Approximate values: calculated results with some random noise added.

When the B impurity occupying Si site 3 in the amorphous Ti₀.₃₃Si₀.₆₇ contact film on Si (sample 3, neighbouring atoms: 2 Ti and 4 Si) is treated with approximate HSE06+SOC, the impurity segregation energy from the bulk is -0.77 eV.
Within approximate PBE0, the binding energy E_b (> 0 is attractive) for Mg_B⁻¹ + Si_B⁺¹ -> (Mg_B–Si_B)⁰ for magnesium replacing boron adjacent to silicon replacing boron in h-BN comes to about 1.59 eV.
The approximate r2SCAN (VASP, relaxed) functional places the impurity segregation energy from the bulk for Sn for Si in plane 1 (site 1, with 2 Ti and 5 Si as neighbours) at a contact of amorphous Ti0.62Si0.38 on Si, sample 2 at -0.01 eV.
The approximate HSE06 data give the binding energy E_b (> 0 is attractive) for neutral pair from neutral constituents for N on O's site next to Si on Ga's site in beta-Ga2O3 (C2/m) as about 2.73 eV.
The E_seg,min for Ca solute in hcp Co at 450 K, according to approximate r²SCAN, is about -1.07 eV.
According to approximate HSE06, the binding energy E_b (> 0 is attractive) for neutral pair from neutral constituents for germanium replacing silicon adjacent to magnesium replacing silicon in β-Si₃N₄ (P6₃/m) equals about 0.22 eV.
Applied to P in place of Ge or Si at the interface of Si0.5Ge0.5 on Si(110) (1.19×10¹⁴ per cm²) (remark: the alloy is an ordered stand-in), approximate HSE06 gives the total energy with the impurity replacing Si in the interior of Si minus that with it at the main interface site as about -0.05 eV.
Approximate HSE06 E(−1/0) - E_VBM for aluminum replacing hafnium adjacent to strontium replacing hafnium in ferroelectric orthorhombic HfO₂ (remark: the host may rearrange around Al_Hf–Sr_Hf(0); the host may rearrange around Al_Hf–Sr_Hf(-1)): 1.5 eV.
The approximate r2SCAN+rVV10 with HSE06 band edges result for the E_v(WS₂) - E_v(WTe₂) of WTe₂/WS₂ bilayer (remark: this method failed a lab check: barrier for holes) is about -1.42 eV.
